Machine-learning estimates, not calculations

Formula & Method & Remark & Result \\
\hline
Ccce AuSn4(001)/R-3m Bi2Te3(0001) & ML-estimated r2SCAN+rVV10 & this method failed a lab check: work of separation & work of separation per unit area 0.37 J/m^2 \\
MoC(10−10) with a Ru(0001) overlayer & ML-estimated r2SCAN+rVV10 & this method has passed no lab check, and failed one on pairs that react & interface separation energy 5.41 J/m^2 \\
Fm-3m VN(100) on R-3m CdCN2(11-20) & ML-estimated r2SCAN+rVV10 & this method failed a lab check: work of separation & work of separation per unit area 1.03 J/m^2 \\
P4_2/mnm IrO2(110)/Pnma Co2Si(100) & ML-estimated r2SCAN+rVV10 & - & work of separation per unit area 3.53 J/m^2 \\
Pm-3m ErMg(100)/F-43m InP(100) & ML-estimated r2SCAN+rVV10 & this method failed a lab check: work of separation & work of separation per unit area 3.13 J/m^2 \\
P4_2/nmc ZrO2(001)/Ibam SiS2(010) & ML-estimated r2SCAN+rVV10 & - & work of separation per unit area 0.22 J/m^2 \\
R-3m PtCoO2(0001) on R-3 SbI3(0001) & ML-estimated r2SCAN+rVV10 & this method failed a lab check: work of separation & work of separation per unit area 1.77 J/m^2 \\
Fm-3m LiI(110) on P63/mmc SrCuAs(10-10) & ML-estimated r2SCAN+rVV10 & - & work of separation per unit area 0.57 J/m^2 \\
Fm-3m Yb(110) on Fm-3m YH2(111) & ML-estimated r2SCAN+rVV10 & - & work of separation per unit area 1.12 J/m^2 \\
P6_3/mmc Ru(10-10)/Im-3m Ra(110) & ML-estimated r2SCAN+rVV10 & - & work of separation per unit area 2.37 J/m^2 \\
I-42d CuBS2(101)/Pm-3m K3AuO(110) & ML-estimated r2SCAN+rVV10 & - & work of separation per unit area 0.56 J/m^2 \\
Cmcm Pd3Te2(110)/Pm-3m ScPt3(100) & ML-estimated r2SCAN+rVV10 & - & work of separation per unit area 2.89 J/m^2 \\